Machine-learning estimates, not calculations

- Ti(0001)/CuBS2(101): surrogate r2SCAN+rVV10 (remark: this method failed a lab check: work of separation) work of separation per unit area 2.99 J m-2
- Fe2B(101)/hexagonal GaN(10-10): surrogate r2SCAN+rVV10 (remark: this method failed a lab check: work of separation) work of separation per unit area 2.3 J m-2
- P63mc ZnO(11-20) on P21/m ZrSe3(001): surrogate r2SCAN+rVV10 work of separation per unit area 0.42 J m-2
- Fm-3m TaC(100) on I-42d AgAlS2(110): surrogate r2SCAN+rVV10 (remark: this method failed a lab check: work of separation) work of separation per unit area 0.91 J m-2
- CuAu3(110)/Ti(10-10): surrogate r2SCAN+rVV10 work of separation per unit area 4.14 J m-2
- W2C(010)/LaMg2(111): surrogate r2SCAN+rVV10 work of separation per unit area 3.61 J m-2
- LaRh2(110)/Ta2C(0001): surrogate r2SCAN+rVV10 work of separation per unit area 4.59 J m-2
- CaZn2P2(0001)/Nd2O2Se(0001): surrogate r2SCAN+rVV10 work of separation per unit area 1.55 J m-2
- NbSe2(0001)/Hf2S(10-10): surrogate r2SCAN+rVV10 work of separation per unit area 1.37 J m-2
- CuInS2(110)/CuGaSe2(110): surrogate r2SCAN+rVV10 work of separation per unit area 1.24 J m-2
- LiZn(111)/SbI3(0001): surrogate r2SCAN+rVV10 (remark: this method failed a lab check: work of separation) work of separation per unit area 1.16 J m-2
- ZrB2(10-11)/bcc W(111): surrogate r2SCAN+rVV10 work of separation per unit area 4 J m-2
- film of Au(001) on B-terminated Mo2B(001): surrogate r2SCAN+rVV10 (remark: this method has passed no lab check, and failed one on pairs that react) interface separation energy 2.94 J m-2
- HfSi(210)/YbIn(100): surrogate r2SCAN+rVV10 work of separation per unit area 2.05 J m-2
- Ru(10-11)/Bi(01-12): surrogate r2SCAN+rVV10 work of separation per unit area 2.89 J m-2
- AlF3(01-12)/CaMgC2O6(10-14): surrogate r2SCAN+rVV10 work of separation per unit area 0.81 J m-2
- CrSb(0001)/Rb2PtCl6(111): surrogate r2SCAN+rVV10 (remark: this method failed a lab check: work of separation) work of separation per unit area 1.34 J m-2
- Au(001) on Na2O(111) (antifluorite structure): surrogate r2SCAN+rVV10 (remark: this method failed a lab check: a work of adhesion's change between two substrates) interface separation energy 0.74 J m-2
- TaAs2(20-1)/hexagonal CdS(10-10): surrogate r2SCAN+rVV10 (remark: this method failed a lab check: work of separation) work of separation per unit area 0.82 J m-2
- CaF2(110)/Si(111): surrogate r2SCAN+rVV10 work of separation per unit area 0.66 J m-2
- MnAl(001)/LaCuO2(01-12): surrogate r2SCAN+rVV10 (remark: this method failed a lab check: work of separation) work of separation per unit area 1.67 J m-2
- SrMg(100)/InAs(100): surrogate r2SCAN+rVV10 (remark: this method failed a lab check: work of separation) work of separation per unit area 2.48 J m-2
- Fd-3m YPt2(111) on I4/mcm CoSn2(110): surrogate r2SCAN+rVV10 work of separation per unit area 2.78 J m-2
- LiPd(10-11)/PtCoO2(0001): surrogate r2SCAN+rVV10 work of separation per unit area 4.27 J m-2